Compound, Functional, Remark, Work of separation [J/m²]
tetragonal copper indium diselenide (101) on a fcc copper(111) substrate, ML-r2SCAN+rVV10, this method failed a lab check, 1.52
rock-salt neodymium monotelluride (100) on a rhombohedral KPrS2(0001) substrate, ML-r2SCAN+rVV10, this method failed a lab check, 0.20
Ruddlesden-Popper Ba2ZrS4(001) on an orthorhombic molybdenum trioxide (100) substrate, ML-r2SCAN+rVV10, this method failed a lab check, 0.46
P-4m2 AlInP2(100) [zincblende (110)] on I4/m Ga2Te5(101), ML-r2SCAN+rVV10, this method failed a lab check, 0.75
tetragonal magnesium fluoride (100) on a tetragonal InGaP2(001) [zincblende (100)] substrate, ML-r2SCAN+rVV10, this method failed a lab check, 0.29
Fm-3m Pt(110) on P-3m1 BaMg2P2(10-11), ML-r2SCAN+rVV10, this method failed a lab check, 2.60
Im-3m Cr(100) on Fm-3m SrO(100), ML-r2SCAN+rVV10, this method failed a lab check, 0.86
chalcopyrite copper aluminum ditelluride (001) on an orthorhombic dicalcium germanide (001) substrate, ML-r2SCAN+rVV10, this method failed a lab check, 1.33